Estimated by a model fitted to DFT

{"formula": "monoclinic BiO2 (100)/tetragonal Si3Ge (112) [diamond structure (110)]", "xc": "estimated r²SCAN+rVV10", "work of separation [J/m²]": 2.2}
{"formula": "orthorhombic Ge2ON2 (110)/monoclinic Lu2WO6 (100)", "xc": "estimated r²SCAN+rVV10", "work of separation [J/m²]": 1.6}
{"formula": "R-3m NaHoS2(10-11) on I4/mmm Bi2O2Te(112)", "xc": "estimated r²SCAN+rVV10", "work of separation [J/m²]": 0.6}
{"formula": "R-3m MgAl2Se4(0001) on I-42d CuGaSe2(101)", "xc": "estimated r²SCAN+rVV10", "work of separation [J/m²]": 0.2}
{"formula": "orthorhombic PtSi (011)/tetragonal Sn (110)", "xc": "estimated r²SCAN+rVV10", "work of separation [J/m²]": 1.5}
{"formula": "cubic SrZrO3 (100)/tetragonal BaO2 (001)", "xc": "estimated r²SCAN+rVV10", "work of separation [J/m²]": 0.8}
{"formula": "orthorhombic Cu3Ge (001)/cubic NdSe (100)", "xc": "estimated r²SCAN+rVV10", "work of separation [J/m²]": 1.6}
{"formula": "Pm-3m HfRu(111) on Pmmn Cu3Al(100)", "xc": "estimated r²SCAN+rVV10", "work of separation [J/m²]": 3.8}
{"formula": "I-4 Ni3P(100) on I-42m Cu2CdSiTe4(001)", "xc": "estimated r²SCAN+rVV10", "remark": "this method failed a lab check: work of separation", "work of separation [J/m²]": 1.5}
{"formula": "hexagonal Pm (0001)/hexagonal Mo2GaC (10-10)", "xc": "estimated r²SCAN+rVV10", "work of separation [J/m²]": 2.8}
{"formula": "Pnma Ir3Si4(100) on R-3 La4Ti3O12(0001)", "xc": "estimated r²SCAN+rVV10", "remark": "this method failed a lab check: work of separation", "work of separation [J/m²]": 1.3}
{"formula": "tetragonal La2O2Te (101)/rhombohedral CuInO2 (01-12)", "xc": "estimated r²SCAN+rVV10", "work of separation [J/m²]": 0.8}